Machine-learning estimates, not calculations

With estimated DFT-HSE06, we obtain for Si substituting for O neighboring Sb substituting for Ga (SiO–SbGa) in InGaZnO4 (IGZO) [No. 10] (alloy in an ordered configuration) an association energy (Fermi energy at the valence band edge, energy cost of separating the pair) of -3.06 eV.